Neither calculated nor measured, every value below is a machine-learned model's estimate of what the named method would find. Some random noise has been added.

With estimated DFT (r2SCAN), the energy of segregation (dopant at the optimal interface site minus dopant in the semiconductor) for substitutional phosphorus on the Ge site at an interface site in the FeGe/Ge(001) stack (remark: an idealized interface) is -2.00 eV.
For a pair made of a substitutional sulfur atom and a substitutional titanium atom (S_{Si}–Ti_{Si}) in diamond cubic Si, the binding energy (positive if they attract) (between neutral defects) expected from estimated hybrid DFT (HSE06) is 1.9 eV.
The entry for a substitutional F impurity at the Te site next to the Cu interstitial in cubic CdTe records the estimated hybrid DFT (HSE06) pairing energy for neutral pair from neutral constituents (> 0 is attractive) as 0.2 eV.
Checked the estimated DFT (r2SCAN) separation energy per unit area (after relaxation, impurity kept on the side that minimizes the energy) for the Co(0001)/wolframite-structured MgWO4(010) stack with a sheet density of 7.3e14 chlorine atoms per cm² between the layers (remark: not checked against measurements) and got about 0.01 J m⁻².
